Co₄Cu₄PtRhW₄ (Cmmm, orthorhombic)
functional: ML-r²SCAN
estimated energy gap: 0.00 eV